Within ML-r²SCAN+U shifted to the HSE06 gap, Rb3MnO4 (C2) is found to have a direct absorption edge (α = 1 μm⁻¹) of 3.65 eV.